trigonal Cd2SrNaGeSb (space group P-3m1) by ML-r²SCAN+rVV10 -> K0 41.6 GPa
triclinic K2PdSe2O8 (space group P-1) by ML-r2SCAN -> K0 23.4 GPa
monoclinic Al3HgNOF12 (space group Cm) by ML-r²SCAN+rVV10 -> K0 60 GPa
orthorhombic iron nickel boride FeNi2B3 (space group Cmcm) by ML-r2SCAN -> K0 265 GPa
orthorhombic potassium cadmium gold sulfide K2CdAu4S4 (space group Ibam) by ML-r2SCAN -> K0 23.5 GPa
triclinic In14Mg9SiS32 (space group P1) by ML-r2SCAN -> K0 52 GPa
hexagonal intermetallic Hf2Zn3Al (space group P6_3/mmc) by ML-r2SCAN -> K0 124 GPa
tetragonal Ra3SiO5 (space group I4/mcm) by ML-r2SCAN -> K0 73 GPa
rhombohedral lithium manganese titanium nitride Li2MnTi3N8 (space group R-3m) by ML-r2SCAN -> K0 155 GPa
cubic Er3SeN (space group Pm-3m) by ML-PBEsol -> K0 105 GPa
orthorhombic YSbO3 (space group Pnma) by ML-r2SCAN -> K0 112 GPa
rhombohedral Zn9Be3Se4S8 (space group R3) by ML-r²SCAN+rVV10 -> K0 77 GPa
monoclinic Co2As3Ge (space group Pm) by ML-r2SCAN -> K0 135 GPa
tetragonal intermetallic Mg5Zn15Ga2Sn (space group P4/mmm) by ML-r2SCAN -> K0 68 GPa
tetragonal Ca2As4Pd3Rh3 (space group P4_1) by ML-r2SCAN -> K0 129 GPa
monoclinic GaBaPS4 (space group P2_1/m) by ML-r²SCAN+rVV10 -> K0 27.8 GPa